Crystal  Space group  Theory  Result
Mg2SeTe  No. 115  ML-r2SCAN  electronic permittivity 4.7
AgNbOS2  P21/m  ML-r2SCAN+rVV10  mean electron mass 0.9 m_e
LiBa2NpO6  No. 12  ML-r2SCAN  hole mass 3.0 m_e
N4Cu2AgAl  No. 166  ML-r2SCAN  shear modulus 48 GPa